Compound	Symmetry	Case	Method	IP [eV]
tetragonal magnesium tantalate	P42/mnm	(110) face, from the bulk band edges	ML-HSE06	8.63
monoclinic PaVO4	C2/m	(10-2) face, from the bulk band edges	ML-HSE06	5.68